Output of a DFT surrogate for materials that may not exist.

ML-DFT-r2SCAN run on Pt4Ir7Ge6 (Im-3m, No. 229) finished: imaginary part of the dielectric constant due to interband transitions at 1.5 eV = 24.0